Machine-learning estimates, not calculations

ordered Hf₀.₅Zr₀.₅O₂ (Pc), Zr-site Ti next to O-site F (Ti_Zr–F_O), an ordered alloy by surrogate HSE → association energy for F_O⁺ + Ti_Zr⁻ -> (F_O–Ti_Zr)⁰ (positive means attraction) 0.45 eV
ZrSiO4 (I41/amd), In on Zr's site next to Ta on Si's site by surrogate HSE (remark: shallow levels aren't counted) → (0/-) charge transition level above the VBM 5.65 eV